Surrogate-model predictions

1. aluminum nitride, interstitial cobalt diffusion, 3+ charge state: ML-r2SCAN migration barrier 2.83 eV
2. silicon carbide in #186, interstitial calcium diffusion, 4H, 2+ charge state: ML-predicted r2SCAN migration barrier 2.26 eV
3. hafnia in #14, interstitial ruthenium diffusion, monoclinic, 1+ charge state: estimated r2SCAN migration barrier 3.08 eV